the (001) VSi₂ surface (space group Fddd) was studied in ML-DFT-r2SCAN, where its surface energy equals 2.18 J/m². Interstitial Li in MgCN2 (space group P63/mmc) was studied in ML-DFT-HSE06 (remark: further charges may be stable), where its transition level above valence band (+1/0) equals 3.83 eV. the interface of InSb with InAs₁₋ₓPₓ (x = 0.875), pseudomorphic on GaAs(110) was studied in ML-HSE06 + SOC (remark: this method failed a lab check), where its hole barrier from the first layer into the second equals 1.59 eV. Hf2Zn2NiRu (space group Pm-3m) was studied in ML-DFT-r2SCAN, where its estimated band gap equals 0.00 eV. Within ML-DFT-r2SCAN, Sc₃Al₃Cu₄ (space group P3) is found to have a bulk modulus of 102 GPa. Within ML-HSE06 + SOC, the interface of AlₓGa₁₋ₓAs (x = 0.625) with AlₓGa₁₋ₓAs (x = 0.6875), pseudomorphic on GaAs(110) (remark: this method failed a lab check) is found to have a hole barrier from the first layer into the second of 0.04 eV. Pnma SrCaSn(100) on C2/c BiO₂(100) was studied in ML-r²SCAN+rVV10 with HSE06 band edges, where its valence offset (film less substrate) equals 2.08 eV. the (011̄1) HfNb₈Si₃B surface (space group P3̄m1) was studied in ML-BEEF-vdW, on RPBE's structures, where its adsorption energy of OH by BEEF-vdW equals -2.03 eV. LuTh₇Sc₃O₂₀ (space group C2) was studied in ML-DFT-HSE06, where its electronic permittivity equals 4.19. La₂Ag₅Al₃ (space group Ibam) was studied in ML-DFT-r2SCAN, where its formation energy equals -0.30 eV per atom. Within ML-DFT-r2SCAN, MoSb (space group P6₃mc) is found to have a shear modulus of 60 GPa. Within ML-DD-r²SCANH with spin-orbit coupling, MgSnO₂ (space group Pmmn) is found to have an estimated band gap of 1.49 eV. Within ML-DFT-HSE06, Zr_Sc in AgScSe₂ (space group P3̄m1) (remark: further charges may be stable) is found to have a transition level above valence band (+1/0) of 1.32 eV. MgTiNbAlSe3 (space group R3m) was studied in ML-r²SCAN+rVV10, where its shear modulus equals 41.8 GPa. Within ML-DFT-r2SCAN, the (001) MgVPd₆ surface (space group P4/mmm) is found to have a work function of 4.39 eV. Within ML-r²SCAN+rVV10, CsGa₃F₈ (space group P4/nmm) is found to have a hole mass of 2.91 m_e.